Machine-learning estimates, not calculations

| Crystal | Functional | Remark | Work of separation [J/m²] |
|---|---|---|---|
| Pm-3m TiRe(110) on P-3m1 Ag2F(01-11) | ML-predicted r2SCAN+rVV10 | - | 3.03 |
| Pm-3m VRh3(111) on a Pm-3m TiIr3(111) substrate | ML-predicted r2SCAN+rVV10 | - | 6.04 |
| Fd-3m Si(100) on Fm-3m NaCl(110) | ML-predicted r2SCAN+rVV10 | - | 0.52 |
| P-6m2 MoC(11-20) on R-3m Bi(01-12) | ML-predicted r2SCAN+rVV10 | - | 1.86 |
| C2/c Ta6S(100) on a F-43m GaP(110) substrate | ML-predicted r2SCAN+rVV10 | this method failed a lab check: work of separation | 2.33 |
| C2/m Pt3Si(110) on a P-3m1 MgO2H2(0001) substrate | ML-predicted r2SCAN+rVV10 | this method failed a lab check: work of separation | 0.5 |
| P-3m1 SiTe2(0001) on a P-3m1 CaZn2As2(10-11) substrate | ML-predicted r2SCAN+rVV10 | this method failed a lab check: work of separation | 0.44 |
| Pm-3m VRh3(100) on a C2/m Ni3Sn4(001) substrate | ML-predicted r2SCAN+rVV10 | - | 3.77 |